HfPtCa2Ti [Imm2] | ML-r2SCAN meta-GGA | reflectance trough wavelength: 473 nm
KTa3O8 [Cmcm] | ML-r2SCAN meta-GGA | band gap pressure coefficient: 13 meV/GPa
Mg8Ga2CoSi10W18 [C2] | ML-r2SCAN meta-GGA | second-order elastic constant C11: 327 GPa
La10Sm2Sn3P10Ru2 [P-6m2] | ML-r2SCAN meta-GGA | second-order elastic constant C33: 123 GPa